These calculated values have been blurred a little, so none is exact

Task: estimate the approximate HSE06 result for a C–Ta defect pair (C<sub>O</sub>–Ta<sub>Hf</sub>) in monoclinic hafnium oxide (space group P2<sub>1</sub>/c, monoclinic).
Answer: (+4/+3) thermodynamic transition level above the valence band edge 2.68 eV